Machine-learning estimates, not calculations

Substitutional Cu on the Hf site adjacent to C at a site normally held by O in monoclinic HfO2 in P21/c was studied in ML-estimated HSE06, where its pair binding energy at total charge -4 equals 0.04 eV.
Within ML-estimated HSE06, one Ta atom in place of a host In atom immediately neighbouring the Ga-on-In substitution in bixbyite In2O3 in Ia-3 is found to have a binding energy with the Fermi level at the conduction band's bottom of 0.12 eV.
Ca on Al's site next to interstitial H in θ-Al2O3 was studied in ML-predicted HSE06, where its neutral complex dissociation energy equals 5.57 eV.
A nearest-neighbor pair of an extra, interstitial carbon atom and titanium in place of one zinc atom in zinc-blende ZnSe was studied in ML-predicted HSE06, where its binding energy (attraction positive) for Ti_Zn(+2) + C_i(0) → Ti_Zn–C_i(+2) equals 0.53 eV.
The In_Sn-Mg_Sn pair in cassiterite (SnO2) was studied in ML-estimated HSE06, where its binding energy (positive if they attract) (between neutral defects) equals 1.04 eV.
The S_O-F_i pair in wurtzite ZnO was studied in ML-HSE06, where its stabilization energy of the pair in S_O(0) + F_i(+1) → S_O–F_i(+1) equals 1.62 eV.
One P atom in place of a host N atom adjacent to O substituting for N in 2H-AlN was studied in ML-HSE06, where its binding energy of the pair in charge state +3 equals -0.77 eV.
Within estimated HSE06, Ge on B's site next to Hf on B's site in bulk hexagonal BN is found to have a binding energy with the Fermi level at mid-gap of 0.33 eV.